Provenance: each value below was estimated by a machine-learned model emulating the named method, and none was calculated or measured. Some random noise has been added.

For the 1NN complex of Mg at a site normally held by W with the Sc adatom in monolayer WS2, the surrogate HSE06 defect binding energy (pair and separate parts all uncharged, positive means bound) is about 4.65 eV.
For amorphous ZrO1.71N0.19 on SiGe3(001) with interstitial O at the interface (remark: an idealized interface; a learned potential made the glass), the interfacial segregation energy expected from surrogate r2SCAN is -1.07 eV.
The surrogate r2SCAN interfacial work of separation for Sr-ended orthorhombic perovskite-type SrHfO3(010) coated with Ag(111), with a sheet density of 6.0e14 B atoms per cm² at the boundary (remark: not checked against measurements) is about 1.46 J/m2.
Method: surrogate r2SCAN; property: interfacial segregation energy (energy at the preferred interface site, taking the semiconductor interior as zero); structure: a single Al atom replacing Si at the interface that SiGe(001) forms with LuSi (remark: an idealized interface); value: about -1.1 eV.
In surrogate r2SCAN, the dopant segregation energy (positive if the dopant prefers the semiconductor interior to every interface site) associated with a single Sn atom replacing Si located at the Si(001)/Zr3In boundary (remark: an idealized interface) is -0.31 eV.
The surrogate r2SCAN functional places the segregation energy (minimum dopant energy over interface sites minus its energy within the semiconductor) for one B atom in place of a host Si atom at the buried interface of SrSi (relaxed from COD 1538529)-covered SiGe(110) (remark: an idealized interface) at about -0.63 eV.
Applied to a single Fe interstitial at the interface of Si(111) with an overlayer of TiCr2 (remark: an idealized interface), surrogate r2SCAN gives the interface segregation energy (referenced to the dopant inside the semiconductor, negative if the best interface site attracts it) as -2.75 eV.
With surrogate r2SCAN, the work of separation (relaxed separated slabs minus the joined interface, per unit area, with the impurity on its preferred side) for Ir(111) on orthorhombic perovskite-type CaSnO3(001) with a sheet density of 2.2e14 S atoms per cm² where the two meet (remark: not checked against measurements) is about 0.5 J/m2.
Surrogate r2SCAN+rVV10 interfacial work of separation (both surfaces relaxed, impurity retained by the one that binds it more strongly) for the Al(001)-on-molybdenum disilicide-type MoSi2(001) interface carrying Mg at an areal density of 3.3 nm^-2 (remark: this method has passed no lab check, and failed one on pairs that react): 2.26 J/m².
Checked the surrogate r2SCAN+rVV10 interfacial work of separation for the TiN(001)/TaN-ended ε-Fe2N-type Ta2N(-12-11) interface after the addition of S at an areal density of 7.8 nm^-2 (remark: this method has passed no lab check, and failed one on pairs that react) and got 0.3 J/m2.
With surrogate r2SCAN+rVV10, the work of separation for the Rh(111)/LaScO3(001) (orthorhombic perovskite structure) interface after the addition of an amount of N equivalent to 0.67 ML (remark: this method failed a lab check: a work of adhesion's change between two substrates) is 0.6 J/m2.
